Machine-learning estimates, not calculations

{"formula": "Fm-3m Rh2P(111) on I4/mcm TiSb2(101)", "xc": "ML-r2SCAN+rVV10", "work of separation (WoS) [J m-2]": 2.26}
{"formula": "ScAlN2 (110) (Pmc21) [wurtzite (10-10)]/CaWO4 (112) (I41/a) junction", "xc": "ML-r2SCAN+rVV10", "work of separation (WoS) [J m-2]": 1.23}